These calculated values have been blurred a little, so none is exact

At the approximate r2SCAN level, H diffusing interstitially in corundum alumina (charge state +1) shows a 3D migration barrier of 0.88 eV. According to approximate HSE06, F migration by the interstitial mechanism in MoS2 (P63/mmc) (bulk 2H, charge -1) (remark: r2SCAN's barrier changed by -0.11 eV from the smaller supercell to the larger, so it may not be converged in the cell's size) has a migration barrier within the (0 0 1) plane of 1.8 eV. According to approximate HSE06, the As_Si–Ti_Si pair in 4H-silicon carbide has an E_bind (As_Si^{•} + Ti_Si^{×} ⇌ (As_Si-Ti_Si)^{•}, positive means attraction) of -0.03 eV. According to approximate HSE06, the Fe_Ga–P_N pair in wurtzite gallium nitride has an ε(0/-) − E_v of 2.78 eV.